Estimates for ideal, clean interfaces

According to ML-estimated r2SCAN+rVV10, NdTe(100) grown on Nd2O3(0001) (remark: this method failed a lab check: work of separation) has a work of separation per unit area of 0.94 J m⁻².